Output of a DFT surrogate (not calculations):

ML-r²SCAN run on ZrNiFeSn in F-43m finished: Im ε_inter at ħω = 1.5 eV = 18.8
ML-r2SCAN+rVV10 run on O4 Sc3 in C2/m finished: vibrational Helmholtz free energy at 298 K = 47 meV atom⁻¹
ML-r²SCAN run on As1 Rh3 Zr4 in P6_3/mmc finished: R(450 nm) = 46.7 %
ML-r²SCAN run on Cr2 Ge3 Rh1 Sc3 in Amm2 finished: cohesion energy = 4.74 eV per atom
ML-r²SCAN run on Hg5 In3 Pd18 Sc15 Sr1 in P-3 finished: small-sphere absorption in water over the 400–700 nm range = 22.1 μm²/μm³
ML-r²SCAN run on Na2TeO3 in P-3 finished: splitting of the top two valence bands = 0.124 eV
ML-r²SCAN run on As1 Cu1 Sr1 in P6_3/mmc finished: mean sound velocity v_m = 3.19 km s⁻¹
ML-r²SCAN run on Ga3 Ir1 La3 Sn2 in P-62m finished: crystal density = 7.89 g/cc
ML-r2SCAN+rVV10 run on MnAsSe in C222 finished: energy of zero-point lattice vibrations = 28.8 meV atom⁻¹
ML-r²SCAN run on Fe2 O4 Sr1 in Ama2 finished: vibrational Helmholtz free energy at 50 K = 61.4 meV atom⁻¹
ML-r²SCAN run on Mo2 Ni1 Rh1 in Pmmn finished: small-sphere absorption in water over the 400–700 nm range = 7.32 μm²/μm³
ML-r2SCAN+U run on LaCuO4 in C2/c finished: refractive-index anisotropy at 589 nm = 0.47
ML-r2SCAN+rVV10 run on orthorhombic InGaN2 (100) [wurtzite (11-20)] on top of rhombohedral lanthanum aluminate (0001) finished: interfacial dipole shift = 1.13 eV
ML-r2SCAN+rVV10 run on Ag2WSe4 in I-42m, at 300 K finished: isochoric heat capacity per unit volume = 1.47 MJ/(m³ K)
ML-r²SCAN run on Ag2 Ga8 Ta1 in P2_1 finished: Im ε_inter at ħω = 1.25 eV = 48.3
ML-r2SCAN + SOC run on C16H4N2Se2F6 in P-1 finished: SOC-corrected r2SCAN band gap = 1.94 eV